Output of a DFT surrogate for known or invented materials (not simulated directly):

ML-DFT (r2SCAN) run on YPdTeO6 [P-31c] finished: hole mass = 8.2 m_e
an ML model of a dielectric-dependent hybrid with spin–orbit coupling run on β-Ga2O3/β-Al0.25Ga1.75O3 on β-In0.5Ga1.5O3(010) (remark: this method failed a lab check) finished: electron barrier from the first layer into the second = 0.22 eV
ML-r²SCAN+U run on copper(I) ferrite (CuFeO2) [P42/mmc, No. 131], (211) surface plane finished: surface energy = 1.01 J/m²
ML-r²SCAN+rVV10 with HSE06 band edges run on SiAs2 [Pbam], interstitial H, in the growth that favours it most (remark: further charges may be stable) finished: formation energy with Fermi level in mid gap = 1.65 eV
ML-DFT (r2SCAN) run on Li8Ta2O9 [P-1], temperature: 300 finished: mean lattice thermal conductivity with one isotope of each element at 300 K by the Boltzmann equation in r2SCAN = 3.17 W/(m K)
ML-DFT (r2SCAN) run on amorphous Ti40Al31La16Ge13 oxide (remark: a learned potential made the glass) finished: predicted gap with tail states = 3.29 eV
ML-r²SCAN+rVV10 with HSE06 band edges run on ML bismuth oxybromide supported on niobium carbide (100) (remark: this method failed a lab check) finished: electron barrier = -0.55 eV
ML-DFT (r2SCAN) run on amorphous As61Sr25Y14 oxide (remark: a learned potential made the glass) finished: predicted gap with tail states = 3.59 eV
ML-r²SCAN+rVV10 run on B4O12SrY3 [R32, No. 155] finished: shear modulus = 36.1 GPa
ML-r²SCAN+rVV10 run on CSi3Y5(10-10) surface [P63/mcm, No. 193] finished: work function = 4.49 eV
ML-DFT (r2SCAN) run on Cd2FrIn2RbTe6 [C2/c, No. 15], temperature: 300 finished: mean lattice thermal conductivity with one isotope of each element at 300 K by the Boltzmann equation in r2SCAN = 0.267 W/(m K)
ML-DFT (r2SCAN) run on AgCr4Zn8(0001) surface [P-3m1, No. 164] finished: work function = 4.27 eV
ML-r²SCAN+rVV10 with HSE06 band edges run on Ag2CdGeSe3Te [Cm, No. 8], Er incorporated on the Cd sublattice, growth conditions most conducive to defect formation (remark: further charges may be stable) finished: formation energy with Fermi level in mid gap = 1.33 eV
ML-DFT (r2SCAN) run on Sc6Ta3IrAu4 [Pm-3n], (111) surface finished: surface energy = 1.76 J/m²
ML-hybrid DFT (HSE06) run on K2ScZnBr7 [P2/c] finished: electronic permittivity = 3.12
ML-DFT (r2SCAN) run on hafnium metal (Hf) [Fm-3m, No. 225], single lanthanum impurity atom finished: heat of solution from its element = 1.21 eV
ML-DFT (r2SCAN) run on F4LiNi11O10Rb(0001) surface [P-3m1, No. 164] finished: ionization energy = 2.69 eV
ML-DFT (r2SCAN) run on Co2MgGa [Fm-3m], (331) surface finished: work function = 3.96 eV
ML-DFT (r2SCAN) run on MoBe–amorphous zirconia interface (remark: a learned potential made the glass; this method failed a lab check) finished: effective work function = 3.99 eV
ML-r²SCANh run on Nb3O12RbSn2 [R32, No. 155] finished: static dielectric constant = 13.3
ML-r²SCAN+rVV10 run on Hf3Ir4Nb15Pt2(10-12) surface [P-31m, No. 162] finished: work function = 3.97 eV
ML-DFT (r2SCAN) run on Y5Rh2 [C2/c], (312) surface finished: surface energy = 1.14 J/m²
ML-r²SCANh run on InN [P63mc], neutral N vacancy, N-rich finished: formation energy = 0.82 eV
ML-DFT (r2SCAN) run on BaYCo4 [R3m] finished: plasma frequency = 2.65 eV